Calculated results with some random noise added

β-Si3N4, C–Mg defect pair (CN–MgSi) by approximate DFT-HSE06 (remark: C_N–Mg_Si can rearrange into a lower defect) → acceptor ionization energy (0/1-) 1.42 eV
hexagonal La2O3 in P-3m1, Zr on La's site next to a vacancy of La by approximate DFT-HSE06 (remark: the host may rearrange around Zr_La–v_La(+1); the host may rearrange around Zr_La–v_La(0)) → ε(1+/0) − Ev 0.84 eV
2H-WS2 in P63/mmc, Cl on S's site next to Mo on W's site by approximate DFT-HSE06 (remark: at or just beyond a band edge in HSE06) → acceptor ionization energy (0/1-) 1.62 eV
InGaZnO4 in P2/m, Al–vacancy defect pair (AlZn–VIn), compositionally ordered alloy by approximate DFT-HSE06 (remark: Al_Zn–v_In(+1) can rearrange into a lower defect; the host may rearrange around Al_Zn–v_In(+1); Al_Zn–v_In can rearrange into a lower defect) → ε(1+/1-) − Ev 1.22 eV
wurtzite GaN in P63mc, Cd on Ga's site next to Si on Ga's site by approximate DFT-HSE06 → ε(1+/0) − Ev -0.38 eV
AlN, Li–Si defect pair (LiAl–SiAl) by approximate DFT-HSE06 → ε(1+/0) − Ev 0.96 eV
cubic Y2O3 in Ia-3, Hf–vacancy defect pair (HfY–VO) by approximate DFT-HSE06 → ε(1+/0) − Ev 5.15 eV
o-HfO2 in Pca2_1, La–Mg defect pair (LaHf–MgHf) by approximate DFT-HSE06 (remark: the host may rearrange around La_Hf–Mg_Hf(+2); the host may rearrange around La_Hf–Mg_Hf(+1)) → ε(2+/1+) − Ev 0.48 eV
h-BN in P6_3/mmc, N on the B site (NB) by approximate DFT-HSE06 (remark: the host may rearrange around N_B(-1)) → acceptor ionization energy (0/1-) 5.04 eV
theta-Al2O3, Ga–Mg defect pair (GaAl–MgAl) by approximate DFT-HSE06 → acceptor ionization energy (0/1-) 0.72 eV
tetragonal SrTiO3 in I4/mcm, La–vacancy defect pair (LaSr–VSr) by approximate DFT-HSE06 (remark: sensitive to the host's soft mode; the perfect host can distort, which the reference lacks; La_Sr–v_Sr(+1) has rearranged away from the named sites; the host may rearrange around La_Sr–v_Sr(+1)) → ε(1+/1-) − Ev 0.86 eV
HfZrO4 in Pc, Mg on Hf's site next to N on O's site, an ordered alloy by approximate DFT-HSE06 (remark: the host may rearrange around Mg_Hf–N_O(0)) → ε(2+/0) − Ev 2.25 eV
MgO, Al–vacancy defect pair (AlMg–VO) by approximate DFT-HSE06 → ε(2+/1+) − Ev 2.69 eV
m-ZrO2, Al–Ge defect pair (AlZr–GeZr) by approximate DFT-HSE06 (remark: the host may rearrange around Al_Zr–Ge_Zr(+1); the host may rearrange around Al_Zr–Ge_Zr(+2)) → ε(2+/1+) − Ev 0.51 eV
4H-SiC, Cl–P defect pair (ClC–PC) by approximate DFT-HSE06 → acceptor ionization energy (0/1-) 2.9 eV
rutile (TiO2), Al–Mg defect pair (AlTi–MgTi) by approximate DFT-HSE06 (remark: sensitive to the host's soft mode) → ε(0/3-) − Ev 0.86 eV
wurtzite BeO, B–vacancy defect pair (BBe–VO) by approximate DFT-HSE06 (remark: B_Be–v_O(-3) can rearrange into a lower defect; B_Be–v_O(-5) can rearrange into a lower defect; B_Be–v_O(-5) is lower with its parts further apart; some electrons of B_Be–v_O(-5) may be the host's own; B_Be–v_O(-5) may not be converged; B_Be–v_O can rearrange into a lower defect) → ε(3-/5-) − Ev 9.83 eV
C in Fd-3m, P on C's site next to Si on C's site by approximate DFT-HSE06 (remark: the host may rearrange around P_C–Si_C(-3)) → ε(1-/3-) − Ev 5.54 eV
cubic Sc2O3, F–N defect pair (FO–NO) by approximate DFT-HSE06 → acceptor ionization energy (0/1-) 5.82 eV
beta-Ga2O3, Li–S defect pair (LiGa–SO) by approximate DFT-HSE06 (remark: Li_Ga–S_O(+4) has rearranged away from the named sites) → ε(4+/2+) − Ev 2.26 eV
zinc-blende GaP in F-43m, N on P's site next to a vacancy of P by approximate DFT-HSE06 (remark: N_P–v_P can rearrange into a lower defect) → ε(3+/1+) − Ev -0.55 eV
zinc-blende AlAs in F-43m, Si on Al's site next to interstitial H by approximate DFT-HSE06 → ε(2+/0) − Ev 0.92 eV
2H-WSe2 in P6_3/mmc, Ta–vacancy defect pair (TaW–VW) by approximate DFT-HSE06 (remark: at or just beyond a band edge in HSE06) → ε(1+/0) − Ev -0.24 eV
cubic CaF2, calcium–fluorine divacancy (VCa–VF) by approximate DFT-HSE06 (remark: the host may rearrange around v_Ca–v_F(+2); a lower state of v_Ca–v_F(+2) may be missing; the host may rearrange around v_Ca–v_F(+1)) → ε(2+/1+) − Ev 0.39 eV
2H-MoS2 in P6_3/mmc, P–vacancy defect pair (PS–VS) by approximate DFT-HSE06 (remark: P_S–v_S(-2) has its parts in two layers; P_S–v_S(-3) has its parts in two layers) → ε(2-/3-) − Ev 1.52 eV
ZnO, In–vacancy defect pair (InZn–VZn) by approximate DFT-HSE06 → acceptor ionization energy (0/1-) 1.15 eV
α-quartz SiO2, S–S defect pair (SO–SO) by approximate DFT-HSE06 → ε(2+/1+) − Ev 1.76 eV
HfSiO4 in I41/amd, N on O's site next to Ti on Hf's site by approximate DFT-HSE06 → ε(2+/1+) − Ev 1.48 eV